Approximate values from a learned model (not simulated directly)

We ran ML-r2SCAN on Al₆WGe [Pm3̄, No. 200] and found that its calculated density is 5.39 g/cm³. When the monoclinic InTaO₄(110)/rhombohedral NaHF₂(011̄2) interface is calculated with ML-r2SCAN+rVV10, the interface dipole potential step ΔV is 1.07 eV. When La₂MgRu₃ [P3̄m1, No. 164] is calculated with ML-r2SCAN, the hyperbolic window width is 0.000 eV. When K₂UNp₂S₆ [C2/m, No. 12] is calculated with ML-r2SCAN+rVV10, the cohesive energy is 5.14 eV/atom. We ran ML-r2SCAN + SOC on Ba4Te3S [Pmmm] and found that its spin-orbit-induced spin splitting in the conduction band is 0.0 meV. We ran ML-r2SCAN on Sr₄CaZn₁₀Ga₁₀Au₈ [Pmmn, No. 59] and found that its bulk resistivity times mean free path along the axis where the product is largest is 38.2 ×10⁻¹⁶ Ω m². We ran ML-r2SCAN on Sc₂Zn₅Al [Amm2, No. 38] and found that its maximum plasma frequency is 4.84 eV. We ran ML-r2SCAN on ScZrMn₄ [P4/mmm, No. 123] and found that its N(E_F) is 0.72 per eV per atom. When Ni₂ScAsO₆ [R3, No. 146] is calculated with ML-HSE06, the estimated energy gap including spin-orbit interaction is 4.60 eV. We ran ML-r2SCAN on Sr₄Ga₇Si₃NiAu₈ [F4̄3m, No. 216] and found that its N(E_F) is 0.389 per eV per atom. When V₅Ge₃C [P3̄1m, No. 162] is calculated with ML-r2SCAN, the maximum local magnetic moment is 0.52 Bohr magnetons. When SrGa₂Te₄ [P4/nbm, No. 125] is calculated with ML-r2SCAN+rVV10, the hole effective mass along [001] is 0.71 m_0.